Estimates for ideal, clean interfaces

1. cubic TaN(100) deposited on Ag2BaSnS4(001): ML-r²SCAN+rVV10 (remark: this method failed a lab check: work of separation) ideal work of separation (W_sep) 1.2 J/m2
2. Fm-3m Al(111) on C2/m NiPS3(001): ML-r²SCAN+rVV10 (remark: this method failed a lab check: work of separation) ideal work of separation (W_sep) 0.47 J/m2
3. Cu3Al(001) deposited on SiO2(101) [P41212]: ML-r²SCAN+rVV10 (remark: this method failed a lab check: work of separation) ideal work of separation (W_sep) 2.1 J/m2
4. CuAl(001) deposited on cubic CdSe(100): ML-r²SCAN+rVV10 (remark: this method failed a lab check: work of separation) ideal work of separation (W_sep) 1.21 J/m2